Surrogate-model predictions

Formula  Functional  Remark  Result
film of Nb(110) on Y-ended YB$_{2}$(0001)  estimated r2SCAN+rVV10  this method has passed no lab check, and failed one on pairs that react  work of interfacial separation per unit area 2.61 J/m^2
I4/mmm Pt$_{2}$Si(101) on a P$\bar{3}$m1 TiS$_{2}$(0001) substrate  estimated r2SCAN+rVV10  this method failed a lab check: work of separation  interface separation energy 1.09 J/m^2
Pm$\bar{3}$m ScAl$_{3}$(100) on a R$\bar{3}$m Ba$_{2}$NF(0001) substrate  estimated r2SCAN+rVV10  this method failed a lab check: work of separation  interface separation energy 1.05 J/m^2
Pmmn RuB2(100) on Cmcm SrSn(001)  estimated r2SCAN+rVV10  -  interface separation energy 1.75 J/m^2
Pm$\bar{3}$m NiAl(110) on an I4$_{1}$/amd ThSiO$_{4}$(100) substrate  estimated r2SCAN+rVV10  this method failed a lab check: work of separation  interface separation energy 1.02 J/m^2
P2$_{1}$/c Ba$_{2}$TiO$_{4}$(001) on a Pnnm Bi$_{2}$O$_{2}$S(110) substrate  estimated r2SCAN+rVV10  -  interface separation energy 0.87 J/m^2
Ibam Ba$_{2}$ZnAs$_{2}$(010) on a Cmmm CdUO$_{4}$(010) substrate  estimated r2SCAN+rVV10  -  interface separation energy 0.79 J/m^2
Y(0001) on SnO2(110) (rutile structure)  estimated r2SCAN+rVV10  this method failed a lab check: a work of adhesion's change between two substrates  work of interfacial separation per unit area 5.73 J/m^2
Fd$\bar{3}$m ScNi$_{2}$(110) on a F$\bar{4}$3m GaAs(110) substrate  estimated r2SCAN+rVV10  this method failed a lab check: work of separation  interface separation energy 2.55 J/m^2
Fm-3m Co2MnAl(100) on Pm-3m FeCo(110)  estimated r2SCAN+rVV10  -  interface separation energy 4.9 J/m^2
Pnma YCrO$_{3}$(001) on a Pnnm OsAs$_{2}$(010) substrate  estimated r2SCAN+rVV10  -  interface separation energy 1.58 J/m^2
Fd$\bar{3}$m Ge(100) on a P6$_{3}$/mmc MnTe(10$\bar{1}$2) substrate  estimated r2SCAN+rVV10  -  interface separation energy 1.11 J/m^2
I$\bar{4}$2d SiO$_{2}$(101) on a R$\bar{3}$m Ba$_{3}$P$_{2}$O$_{8}$(0001) substrate  estimated r2SCAN+rVV10  -  interface separation energy 0.55 J/m^2
P$\bar{6}$2m TaN(10$\bar{1}$0) on a Pnnm CrB$_{4}$(100) substrate  estimated r2SCAN+rVV10  -  interface separation energy 6.74 J/m^2
Fm-3m BaTe(100) on Pm-3m Sr3BiN(110)  estimated r2SCAN+rVV10  -  interface separation energy 0.46 J/m^2
Fm$\bar{3}$m InTe(100) on an I4/mmm TaNi$_{2}$(001) substrate  estimated r2SCAN+rVV10  -  interface separation energy 2.34 J/m^2